Estimated by a model fitted to DFT

Q: What does ML-predicted r²SCAN+rVV10 give for NaCl-type NdTe(100)/orthorhombic BaGeO3(001) (remark: this method failed a lab check: work of separation)?
A: The work of separation is 0.78 J/m².

Task: estimate the ML-predicted r²SCAN+rVV10 result for Pmn21 WTe2(001) on Pm-3m CoGa(110).
Answer: work of separation 0.69 J/m²

Q: What does ML-predicted r²SCAN+rVV10 give for orthorhombic Ni3B(010)/tetragonal Mo5Si3(110)?
A: The work of separation is 5.23 J/m².

Task: estimate the ML-predicted r²SCAN+rVV10 result for fcc Rh(110)/perovskite CaSnO3(001) (remark: this method failed a lab check: work of separation).
Answer: work of separation 2.08 J/m²

Task: estimate the ML-predicted r²SCAN+rVV10 result for body-centered tetragonal In(101)/orthorhombic ZnSb(001) (remark: this method failed a lab check: work of separation).
Answer: work of separation 0.72 J/m²

Q: What does ML-predicted r²SCAN+rVV10 give for cubic VN(100)/trigonal Ge2As2Te5(0001) (remark: this method failed a lab check: work of separation)?
A: The work of separation is 0.72 J/m².

Task: estimate the ML-predicted r²SCAN+rVV10 result for an Os(0001)/YPO4(100) (zircon type) stack (remark: this method failed a lab check: a work of adhesion's change between two substrates).
Answer: work of separation 0.85 J/m²

Task: estimate the ML-predicted r²SCAN+rVV10 result for Ce(111) on C(111) (diamond structure) (remark: this method failed its lab check).
Answer: work of separation 2.15 J/m²

Q: What does ML-predicted r²SCAN+rVV10 give for Pm-3n Nb3Sn(100) on P4/nmm ZrSiSe(001)?
A: The work of separation is 1.74 J/m².

Q: What does ML-predicted r²SCAN+rVV10 give for cubic Cu3Au(100)/cubic Mg3NF3(100) (remark: this method failed a lab check: work of separation)?
A: The work of separation is 1.31 J/m².

Task: estimate the ML-predicted r²SCAN+rVV10 result for tetragonal MoSi2(001)/antifluorite Ir2P(110).
Answer: work of separation 3.78 J/m²

Task: estimate the ML-predicted r²SCAN+rVV10 result for face-centered cubic Ni(110)/L12 HfIr3(110).
Answer: work of separation 4.25 J/m²

Task: estimate the ML-predicted r²SCAN+rVV10 result for cubic SrTiO3(110)/cubic GaP(100).
Answer: work of separation 0.68 J/m²

Q: What does ML-predicted r²SCAN+rVV10 give for Pm-3m YbHg(110) on Pnma YF3(010) (remark: this method failed a lab check: work of separation)?
A: The work of separation is 0.85 J/m².

Task: estimate the ML-predicted r²SCAN+rVV10 result for Fd-3m ZnGa2O4(110) on Fm-3m HfO2(110).
Answer: work of separation 1.99 J/m²

Task: estimate the ML-predicted r²SCAN+rVV10 result for MAX-phase Ti2GaN(0001)/cubic HoTl(110).
Answer: work of separation 3.16 J/m²

Q: What does ML-predicted r²SCAN+rVV10 give for monoclinic TiO(20-1)/orthorhombic YCuS2(100) (remark: this method failed a lab check: work of separation)?
A: The work of separation is 1.09 J/m².

Q: What does ML-predicted r²SCAN+rVV10 give for tetragonal ZnGeP2(101)/tetragonal CuGaS2(101)?
A: The work of separation is 1.08 J/m².

Task: estimate the ML-predicted r²SCAN+rVV10 result for tetragonal Hf3Te2(001)/wurtzite-stannite Cu2ZnSiS4(010) (remark: this method failed a lab check: work of separation).
Answer: work of separation 0.34 J/m²

Q: What does ML-predicted r²SCAN+rVV10 give for AlB2-type YSi2(11-20)/fluorite ThO2(111) (remark: this method failed a lab check: work of separation)?
A: The work of separation is 1.25 J/m².

Q: What does ML-predicted r²SCAN+rVV10 give for perovskite LaLuO3(100)/cubic ZnAl2O4(110)?
A: The work of separation is 2.84 J/m².

Task: estimate the ML-predicted r²SCAN+rVV10 result for tetragonal TiSb2(101)/tetragonal Zr2Si(101).
Answer: work of separation 3.1 J/m²

Q: What does ML-predicted r²SCAN+rVV10 give for cubic HfC(100)/rhombohedral FeBO3(10-14) (remark: this method failed a lab check: work of separation)?
A: The work of separation is 1.25 J/m².

Q: What does ML-predicted r²SCAN+rVV10 give for orthorhombic CrB(010)/cubic CsCl(100) (remark: this method failed a lab check: work of separation)?
A: The work of separation is 0.68 J/m².

Q: What does ML-predicted r²SCAN+rVV10 give for rhombohedral HgIn(10-14)/kagome CoSn(20-21)?
A: The work of separation is 1.74 J/m².

Q: What does ML-predicted r²SCAN+rVV10 give for a Pt(111)/SrHfO3(001) (orthorhombic perovskite type) stack (remark: this method failed a lab check: a work of adhesion's change between two substrates)?
A: The work of separation is 1.47 J/m².

Q: What does ML-predicted r²SCAN+rVV10 give for orthorhombic ZrPtGe(001)/cubic Ge(111) (remark: this method failed a lab check: work of separation)?
A: The work of separation is 2.48 J/m².

Task: estimate the ML-predicted r²SCAN+rVV10 result for cubic YMg(100)/cubic Mo3Ge(100).
Answer: work of separation 3.01 J/m²

Q: What does ML-predicted r²SCAN+rVV10 give for fcc Pt(100)/orthorhombic Sr2PdO3(001) (remark: this method failed a lab check: work of separation)?
A: The work of separation is 1.24 J/m².

Q: What does ML-predicted r²SCAN+rVV10 give for trigonal Ta2C(0001)/antifluorite Li2O(111) (remark: this method failed a lab check: work of separation)?
A: The work of separation is 1.99 J/m².

Q: What does ML-predicted r²SCAN+rVV10 give for D88 Ti5Si3(10-11)/rhombohedral SbI3(01-12) (remark: this method failed a lab check: work of separation)?
A: The work of separation is 2.38 J/m².

Task: estimate the ML-predicted r²SCAN+rVV10 result for cubic Ag3PO4(110)/cubic PbS(110).
Answer: work of separation 1.03 J/m²